Q: What does ML-r²SCAN+rVV10 with HSE06 band edges give for P63/mmc PtSn(10-10) on P42/mnm TiO2(100) (remark: this method failed a lab check)?
A: The φBn is 0.39 eV.

Q: What does ML-r²SCAN+rVV10 with HSE06 band edges give for P-3m1 PtSe2(0001) on I4mm Pb2ZrTiO6(110) [perovskite (100)] (remark: this method failed a lab check)?
A: The φBn is 2.56 eV.